Machine-learning estimates for known or invented materials:

ML-r2SCAN+rVV10 run on amorphous germanium-arsenic-selenium (21 at.% Ge, 39 at.% As and 40 at.% Se) (remark: a learned potential made the glass) finished: Young's modulus = 22.1 GPa
ML-r2SCAN run on trigonal hafnia (P-3m1), (10-13) surface finished: ionization energy = 7.46 eV
ML-r2SCAN run on amorphous SiO2/HfO2 gate stack with WO_x dipole layer (remark: a learned potential made the glass; this method failed a lab check; the HfO2 is largely crystalline) finished: threshold shift = -0.222 V
ML-r2SCAN run on trigonal GaS3Sc (P3c1), (10-14) surface finished: adsorption energy of CO by r2SCAN = -0.71 eV
ML-r2SCAN run on MgCaGaF7 (P213) finished: mean electron effective mass = 0.60 m_e
ML-r2SCAN run on monoclinic Al2Ca3Ni4 (C2/m), (131) surface finished: surface energy = 1.05 J/m2
ML-r2SCAN run on triclinic Hf15NbO32 (P1), neutral niobium vacancy (VNb), μ_Nb at the Nb-rich limit finished: formation energy = 3.04 eV
ML-r2SCAN run on Ga4HfO8 (C2/m) finished: electronic permittivity = 3.66
ML-r2SCAN+U+rVV10 run on triclinic ordered ZnBr0.5Cl3.5 (P-1) finished: hole mass = 5.8 m_e
ML-r2SCAN run on orthorhombic CPrRe2Sn (Cmcm), (110) surface finished: work function = 3.22 eV
ML-r2SCAN run on hexagonal CoInPt (P-62m) (remark: without LO-TO splitting) finished: highest zone-center phonon frequency = 217 cm-1
ML-r2SCAN run on interface between BaSi and H-terminated diamond(100) finished: interface energy = 0.70 J/m²
ML-r2SCAN+rVV10 with HSE06 band edges run on YF3(111) covered by Sb(0001) finished: electron barrier = 4.49 eV
ML-r2SCAN+rVV10 run on monoclinic Al2SZr4 (C2/m), (40-3) surface finished: surface energy = 1.74 J/m2
ML-r2SCAN run on monoclinic C2La2Mn (C2/m) finished: bulk modulus = 76 GPa
ML-r2SCAN run on amorphous Fe48B44Zr8 oxide (remark: a learned potential made the glass) finished: static dielectric constant = 10.0
ML-r2SCAN run on a-Zr23.8Na7.7La6.9O61.7 (remark: a learned potential made the glass) finished: static dielectric constant = 21.2
ML-r2SCAN run on monoclinic AlB2GaO6 (P21/c), (110) surface finished: surface energy = 1.12 J/m2
ML-r2SCAN run on hexagonal Au5CaLa3 (P63/mcm) finished: bulk modulus = 68 GPa
ML-HSE06 run on triclinic CaPb4Se5 (P-1) finished: electronic permittivity = 11.6
ML-r2SCAN+rVV10 run on TiB(210) covered by Sn(100) (remark: this method failed a lab check) finished: work of separation = 2.21 J/m²
ML-r2SCAN run on crystalline PtCr on amorphous HfO2 with 7 O/nm² between them (remark: a learned potential made the glass; this method failed a lab check) finished: effective work function = 5.50 eV
ML-r2SCAN run on orthorhombic La2O5Ti (Cmc21) finished: static dielectric constant = 19.9
ML-r2SCAN+rVV10 with HSE06 band edges run on ML MoSSe (Se side down)/Cd(10-10) (remark: this method failed a lab check) finished: electron barrier = 0.68 eV
ML-HSEsol run on cubic Cl6Fr2LiTl (Fm-3m) finished: predicted band gap = 2.83 eV
ML-r2SCAN run on largely disordered LuAg on top of ZrO2 (remark: a learned potential made the glass) finished: unrelaxed work of separation = 4.32 J/m²
ML-r2SCAN run on triclinic Al2CaGeO6 (P-1) finished: hole mass = 4.4 m_e
ML-r2SCAN run on tetragonal In2Sc2Zr (P4/mbm) finished: bulk modulus = 77 GPa
ML-r2SCAN run on a-Al13.8Bi10.1Si7.5Zr6O62.7 (remark: a learned potential made the glass) finished: static dielectric constant = 13.5
ML-HSE06 run on orthorhombic AsCs3InSb (Ima2) finished: predicted band gap = 1.17 eV
ML-r2SCAN run on monoclinic Ga2MoPtSb3Sc3 (C2), (111) surface finished: surface energy = 1.20 J/m2
ML-r2SCAN+U and HSE06 run on monoclinic BaO4Ti2 (P21/m) finished: static dielectric constant = 15.9